Machine-learning estimates, not calculations

When a complex of a single C interstitial and S at a site normally held by O at nearest-neighbour separation in monoclinic HfO2 is calculated with ML-predicted HSE06 (remark: shallow levels aren't counted), the -2/-3 charge-state transition energy above the VBM is 5.31 eV.